{"formula": "R-3c NdAlO3(11-20) on Pnnm RuP2(001)", "xc": "ML-r²SCAN+rVV10", "remark": "this method failed a lab check", "work of separation [J/m²]": 1.46}
{"formula": "Fm-3m Al(111) contact to R-3m RbErS₂(10-14)", "xc": "ML-r²SCAN+rVV10 with HSE06 band edges", "remark": "this method failed a lab check; 4f levels left out", "electron barrier [eV]": 0.84}
{"formula": "Sr₂NiAs₂", "sg": "P4/mbm", "case": "(001) surface", "xc": "ML-r²SCAN", "surface energy [J/m2]": 0.66}
{"formula": "I4/mcm BaTe₂(112)/Fd-3m Ge(111)", "xc": "ML-r²SCAN+rVV10", "remark": "this method failed a lab check", "work of separation [J/m²]": 1.15}